Crystal	Space group	Case	Theory	Migration energy [eV]
Y3Ir2	R-3	Y migration by the interstitial mechanism, path: the easiest	ML-r²SCAN on a learned potential's paths	0.7
C13H14MnNO3	C2, No. 5	nitrogen vacancy (v_N) diffusion, ion charge: 2, path: the easiest	ML-HSE06 on a learned potential's paths	1.2
InAlP2	I-42d, No. 122	aluminum hopping between interstitial positions, ion charge: 3, path: the easiest	ML-r²SCAN on a learned potential's paths	1.5
RbMgPO4	Pna21	O migration by the vacancy mechanism, charge: -2, path: the easiest	ML-HSE06 on a learned potential's paths	0.5
CaTiO3 (calcium titanate)	Pm-3m, No. 221	oxygen vacancy (v_O) diffusion, ion charge: -2, path: the easiest	ML-r²SCAN on a learned potential's paths	0.5
ScSi2	Cmcm	Si migration by the interstitial mechanism, path: the easiest	ML-r²SCAN on a learned potential's paths	0.4
Mg5Au4Sn	P4/mmm, No. 123	magnesium vacancy (v_Mg) diffusion, path: the easiest	ML-r²SCAN on a learned potential's paths	0.6
Y2Zn2In3	Cmcm, No. 63	zinc hopping between interstitial positions, path: the easiest	ML-r²SCAN on a learned potential's paths	0.4
ZnCrO4	P2/c	O migration by the vacancy mechanism, charge: -2, path: the easiest	ML-HSE06 on a learned potential's paths	0.7
Cu4Mg(CN2)4F2	P21/c	F migration by the vacancy mechanism, charge: -1, path: the easiest	ML-HSE06 on a learned potential's paths	1.3
CrN (chromium nitride)	P-6m2, No. 187	nitrogen vacancy (v_N) diffusion, path: the easiest	ML-r²SCAN on a learned potential's paths	2.1
Ta3Nb2	P-1	Ta migration by the vacancy mechanism, path: the easiest	ML-r²SCAN on a learned potential's paths	1.1